Surrogate-model predictions

Crystal & Space group & System & Theory & E$_{b}$ for $\mathrm{Pt_{Si}}$ (q = -1) + $\mathrm{Sb_{Si}}$ (q = +1) -> ($\mathrm{Pt_{Si}}$-$\mathrm{Sb_{Si}}$) (q = 0) (> 0 is attractive) [eV] \\
\hline
zinc-blende SiGe & F-43m & Pt on Si's site next to Sb on Si's site, an ordered alloy & ML-HSE06 & 0.28 \\